Rough figures, taken from calculations and perturbed at random

- HfZrO4 in Pc, substitutional W on the Hf sublattice next to interstitial H, an ordered alloy: approximate HSE06 transition level above valence band (+1/0) 3.66 eV
- cubic Y2O3 in Ia-3, nearest-neighbor pair of the O vacancy and Si substituting for Y: approximate HSE06 transition level above valence band (+3/+2) 3.05 eV
- monoclinic ZrO2, Nb on Zr's site next to Si on Zr's site: approximate HSE06 +2/+1 charge-state transition energy above the VBM 0.25 eV
- alpha-Al2O3, empty O lattice site directly beside substitutional Y on the Al site: approximate HSE06 (remark: a lower state of Y_Al–v_O(+3) may be missing) E(+3/+2) − E_VBM 0.09 eV
- monoclinic HfO2 in P21/c, Sn replacing a Hf atom next to an O atom at an interstitial site: approximate HSE06 ε(0/-2) − E_V 2.9 eV
- bixbyite In2O3 in Ia-3, substitutional Be on the In sublattice: approximate HSE06 transition level above valence band (0/-1) 1.47 eV
- 2H-MoS2 in P63/mmc, F_S-F_S complex: approximate HSE06 ε(+1/0) referenced to the valence band edge 0.27 eV
- sinoite (Si2N2O), N substituting for O next to N in place of one O atom: approximate HSE06 0/-2 charge-state transition energy above the VBM 2.2 eV
- wurtzite GaN in P63mc, 1NN complex of the S_N substitutional defect with a single H interstitial: approximate HSE06 +2/0 level relative to the VBM 2.12 eV
- zinc-blende GaAs in F-43m, nearest-neighbour configuration of a single Se atom replacing As and Sn on the Ga sublattice: approximate HSE06 transition level above valence band (+2/0) 1.23 eV